Q: What does ML-r²SCAN give for the O9Sr4Ta2(102) surface [P21/c]?
A: The surface energy is 1.04 J/m².

Q: What does ML-r²SCAN give for La7O14S2SmSn8 [P1] (remark: 4f levels left out)?
A: The predicted band gap is 0.05 eV.

Q: What does ML-r²SCAN give for Ba12Mg7Nb2O18S7 [P1]?
A: The static dielectric constant is 17.2.

Q: What does ML-r2SCAN+rVV10 with HSE06 band edges give for Tl(0001) on YAlO3(100)?
A: The electron barrier is 2.99 eV.

Task: estimate the ML-r2SCAN+rVV10 result for Zn3Al2GeSe4 [C2].
Answer: shear modulus 31.7 GPa

Task: estimate the ML-r²SCAN result for Pb on H-terminated diamond(001).
Answer: interface energy 0.59 J/m²

Q: What does ML-r²SCAN give for O27Pr2SmTa3V6 [R3m]?
A: The static dielectric constant is 15.3.

Task: estimate the ML-r2SCAN with HSE06 band edges result for a thorium vacancy defect in Be4N4Th [I41/amd] (remark: further charges may be stable).
Answer: transition level above valence band (0/-1) 0.88 eV